Ag$_2$HfSe$_6$Te (space group R3, #146) by ML-r²SCAN => static dielectric constant ε$_0$ 26.2
amorphous As85Nb15 oxide by ML-r2SCAN+rVV10 (remark: a learned potential made the glass) => energy of formation from the elements -1.68 eV/atom
Mo$_2$O$_8$Pa (space group Cm, #8), point defect Va$_{O}^{×}$, under oxygen-rich conditions by ML-r2SCANh => E$_f$ 3.88 eV
CuGeNiSr (space group R3m, #160), point defect Va$_{Cu}^{×}$, under copper-rich conditions by ML-r²SCAN => E$_f$ 0.62 eV
Fm$\bar{3}$m CaS(100) with a Pm$\bar{3}$m RuAl(100) overlayer by ML-r2SCAN+rVV10 with HSE06 band edges (remark: this method failed a lab check) => n-type Schottky barrier height 0.81 eV
InP/AlP0.4375Sb0.5625 on GaSb(110) by ML-HSE06 + spin-orbit coupling (remark: this method failed a lab check) => valence-band offset (InP minus AlP$_{0.4375}$Sb$_{0.5625}$) -0.33 eV
Ba2Cu2NiAg2Te (space group P42/nnm) by ML-r2SCAN+rVV10 => ΔH$_f$ -0.36 eV/atom
LaMoO4F (space group C2/m), (001) surface, from the bulk band edges by ML-HSE06 => valence band maximum below the vacuum level 9.88 eV
HfMgPt$_2$Sb$_2$ (space group I$\bar{4}$2d, #122), (101) surface by ML-RPBE => RPBE ΔE$_{ads}$(*N) 0.28 eV
Ga$_{0.6}$Hf$_{0.4}$Se$_{1.7}$/GaN gate stack by ML-r2SCAN with hybrid band edges (remark: a learned potential made the glass; this method failed a lab check) => electron barrier height 1.06 eV
Cl$_2$Hg$_7$O$_3$ (space group Pbcm, #57) by ML-r²SCAN => static dielectric constant ε$_0$ 16.7
MoIr/InAlAs$_2$(110) by ML-r²SCAN => interfacial energy γ 1.19 J m⁻²